## Sr3Zn2Ge (space group P4/mmm)
ML-r2SCAN results
solar absorptance α_s (opaque): 34.3 %